Output of a DFT surrogate.

NiSi2(110)/LaBO3(011) interface by ML-r2SCAN+rVV10 (remark: this method failed a lab check) => W_sep 0.50 J/m2